Surrogate-model predictions

compound	theory	remark	result
Mg(0001) on ScB2(10−11) (aluminium diboride structure)	surrogate r²SCAN+rVV10	this method has passed no lab check, and failed one on pairs that react	ideal work of separation (W_sep) 1.77 J/m^2
film of hexagonal Mg(10-10) on α-Al(110)	surrogate r²SCAN+rVV10	-	separation work 1.36 J/m^2